Values estimated by a neural network for materials that may not exist.

## SrIr6GaAs3 (P-6m2, No. 187)
ML-r2SCAN results
absorptive part of the interband relative permittivity at 0.5 eV: 40.8

## RbPu2F8 (C2/m, No. 12)
ML-r2SCAN results
DOS spin polarization at EF: 100 %